MgZrTa2O8 (#15) / ML-DFT-HSE06 / high-frequency dielectric constant ε_∞ 4.14
C16H23N3O6 (#1) / ML-DFT-r2SCAN / optical dielectric constant calculated with r2SCAN 2.61
BaSrMnS4 (#5) / ML-r²SCAN+rVV10 and HSE06 / high-frequency dielectric constant ε_∞ 6.77
GaBO3 (#182) / ML-DFT-r2SCAN / optical dielectric constant calculated with r2SCAN 3.46
LaP3N6 (#205) / ML-DFT-r2SCAN / optical dielectric constant calculated with r2SCAN 4.96
TlCo2F7 (#22) / ML-DFT-r2SCAN / optical dielectric constant calculated with r2SCAN 3.11
Cu3TaO4 (P-1) / ML-r²SCAN and HSE06 / high-frequency dielectric constant ε_∞ 5.24
Zn2FeNi4O8 (#7) / ML-DFT-r2SCAN / high-frequency dielectric constant ε_∞ 7.41
Li3HfSbSn3O12 (Cc) / ML-DFT-HSE06 / high-frequency dielectric constant ε_∞ 3.60
Mg4Hg4Br3O2F9 (Pmn21) / ML-DFT-HSE06 / high-frequency dielectric constant ε_∞ 3.34
Li3LaN2 (#26) / ML-DFT-r2SCAN / high-frequency dielectric constant ε_∞ 6.38
Rb3Ta4Tl2MoSe8O11 (#7) / ML-DFT-r2SCAN / high-frequency dielectric constant ε_∞ 5.20